Surrogate-model predictions

| Formula | Space group | System | Functional | Remark | Result |
|---|---|---|---|---|---|
| diamond cubic Si | Fd-3m | interstitial H next to interstitial Na | ML-HSE06 | - | pairing energy for H_i⁻ + Na_i⁺ -> (H_i-Na_i)⁰ (positive = bound) 1 eV |
| 2H-WSe2 | - | nickel atom occupying a tungsten lattice site complexed with an arsenic atom occupying a tungsten lattice site (NiW–AsW) | estimated HSE06 | - | pairing energy for As_W⁰ + Ni_W⁰ -> (As_W-Ni_W)⁰ (positive = bound) 0.12 eV |
| α-quartz SiO2 | P3221 | Na on Si's site next to P on O's site | estimated HSE06 | shallow levels aren't counted | (0/+) thermodynamic transition level above the valence band edge 2.86 eV |
| cubic Sc2O3 | Ia-3 | diffusion of interstitial fluorine, bixbyite, q = -1 | ML-HSE06 | - | migration barrier 1.54 eV |